Estimated by a model fitted to DFT

film of orthorhombic LaRh(010) on trigonal MgAl2C2(0001) by surrogate r2SCAN+rVV10 (remark: this method failed a lab check: work of separation) => work per unit area to separate the interface into two free surfaces 1.59 J m-2
film of hexagonal Ti3AlC2(0001) on cubic MgAu(110) by surrogate r2SCAN+rVV10 => work per unit area to separate the interface into two free surfaces 3.27 J m-2
film of rhombohedral PtCoO2(0001) on cubic PaAs(100) by surrogate r2SCAN+rVV10 => work per unit area to separate the interface into two free surfaces 5.26 J m-2
film of hexagonal TaGe2(10-10) on rhombohedral KErS2(10-14) by surrogate r2SCAN+rVV10 (remark: this method failed a lab check: work of separation) => work per unit area to separate the interface into two free surfaces 1.12 J m-2
film of cubic LaPb3(110) on rhombohedral BaSiF6(10-10) by surrogate r2SCAN+rVV10 (remark: this method failed a lab check: work of separation) => work per unit area to separate the interface into two free surfaces 0.6 J m-2
film of cubic TiRe(110) on rhombohedral BaSnF6(01-12) by surrogate r2SCAN+rVV10 (remark: this method failed a lab check: work of separation) => work per unit area to separate the interface into two free surfaces 1.38 J m-2
film of tetragonal HgCdTe2(100) [zincblende (110)] on cubic LiBr(100) by surrogate r2SCAN+rVV10 => work per unit area to separate the interface into two free surfaces 0.19 J m-2
film of cubic RuAl(100) on cubic LaZn(100) by surrogate r2SCAN+rVV10 => work per unit area to separate the interface into two free surfaces 4.47 J m-2
film of orthorhombic RuSb2(101) on cubic CdTe(100) by surrogate r2SCAN+rVV10 => work per unit area to separate the interface into two free surfaces 0.89 J m-2
film of tetragonal Ba3SiO5(112) on rhombohedral InF3(10-14) by surrogate r2SCAN+rVV10 => work per unit area to separate the interface into two free surfaces 1.25 J m-2
film of monoclinic Pd7Se2(10-1) on tetragonal ZnAl2Se4(100) by surrogate r2SCAN+rVV10 (remark: this method failed a lab check: work of separation) => work per unit area to separate the interface into two free surfaces 1.23 J m-2
film of rhombohedral PdCoO2(0001) on rhombohedral Al2O3(0001) by surrogate r2SCAN+rVV10 (remark: this method failed a lab check: work of separation) => work per unit area to separate the interface into two free surfaces 2.4 J m-2
film of hexagonal Ti2AlC(0001) on orthorhombic PrScO3(100) by surrogate r2SCAN+rVV10 (remark: this method failed a lab check: work of separation) => work per unit area to separate the interface into two free surfaces 2.45 J m-2
film of cubic ScNi2(100) on hexagonal WS2(0001) by surrogate r2SCAN+rVV10 (remark: this method failed a lab check: work of separation) => work per unit area to separate the interface into two free surfaces 1.45 J m-2
P-3m1 Rb2PtC2(10-10) on F-43m BeSe(100) by surrogate r2SCAN+rVV10 => work per unit area to separate the interface into two free surfaces 0.77 J m-2
film of orthorhombic LaRh(001) on orthorhombic MoO3(100) by surrogate r2SCAN+rVV10 (remark: this method failed a lab check: work of separation) => work per unit area to separate the interface into two free surfaces 2.83 J m-2
R-3 La4Ti3O12(01-12) on Fm-3m KBr(100) by surrogate r2SCAN+rVV10 => work per unit area to separate the interface into two free surfaces 0.56 J m-2
film of cubic BeS(111)B on orthorhombic SrY2O4(100) by surrogate r2SCAN+rVV10 => work per unit area to separate the interface into two free surfaces 1.31 J m-2
film of hexagonal Hf(10-11) on cubic Au(111) by surrogate r2SCAN+rVV10 => work per unit area to separate the interface into two free surfaces 3.96 J m-2
P21/m HfTe3(001) on Im-3m Fe(110) by surrogate r2SCAN+rVV10 => work per unit area to separate the interface into two free surfaces 1.61 J m-2
film of orthorhombic TaIrTe4(001) on hexagonal YSi2(10-10) by surrogate r2SCAN+rVV10 => work per unit area to separate the interface into two free surfaces 0.47 J m-2
film of tetragonal Nb5Ge3(211) on rhombohedral NaInS2(10-11) by surrogate r2SCAN+rVV10 (remark: this method failed a lab check: work of separation) => work per unit area to separate the interface into two free surfaces 1.09 J m-2
Pnma Cr3C(001) on P63/mmc Hf2S(10-12) by surrogate r2SCAN+rVV10 => work per unit area to separate the interface into two free surfaces 4.04 J m-2
film of cubic Ca(110) on tetragonal MoSi2(110) by surrogate r2SCAN+rVV10 => work per unit area to separate the interface into two free surfaces 1.85 J m-2
film of cubic Ir2P(110) on orthorhombic YGe(001) by surrogate r2SCAN+rVV10 => work per unit area to separate the interface into two free surfaces 2.74 J m-2
P-6m2 WN(10-10) on R-3c ZnCO3(10-14) by surrogate r2SCAN+rVV10 (remark: this method failed a lab check: work of separation) => work per unit area to separate the interface into two free surfaces 0.43 J m-2
Ag(111) in contact with CrB-type NbB(111) by surrogate r2SCAN+rVV10 (remark: this method has passed no lab check, and failed one on pairs that react) => reversible work per unit area to separate the interface into two free surfaces 2.46 J m-2
La(001) in contact with Hf-terminated orthorhombic perovskite-type SrHfO3(010) by surrogate r2SCAN+rVV10 (remark: this method failed a lab check: a work of adhesion's change between two substrates) => reversible work per unit area to separate the interface into two free surfaces 1.57 J m-2
Fe(110) in contact with FeSi-type RhSi(001) by surrogate r2SCAN+rVV10 (remark: this method has passed no lab check, and failed one on pairs that react) => reversible work per unit area to separate the interface into two free surfaces 3.73 J m-2
film of tetragonal TaP(001) on orthorhombic NiSi(011) by surrogate r2SCAN+rVV10 => work per unit area to separate the interface into two free surfaces 4.35 J m-2
film of cubic Mg2Si(111) on cubic K2Se(111) by surrogate r2SCAN+rVV10 => work per unit area to separate the interface into two free surfaces 0.43 J m-2
film of orthorhombic TaB(010) on orthorhombic YSi(010) by surrogate r2SCAN+rVV10 => work per unit area to separate the interface into two free surfaces 2.85 J m-2